Properties predicted by machine learning for materials that may not exist (not calculations).

- junction between Ga0.25In0.75As and GaSb0.3125As0.6875, (001) orientation, at the in-plane lattice constant of GaSb: ML-HSE06 + SOC (remark: this method failed a lab check) conduction-band edge of the second layer above that of the first layer 0.29 eV
- junction between ZnSe and In0.0625Al0.25Ga0.6875As0.75P0.25, (110) orientation, at the in-plane lattice constant of Si0.75Ge0.25: ML-HSE06 + SOC (remark: this method failed a lab check) conduction-band edge of the second layer above that of the first layer 0.14 eV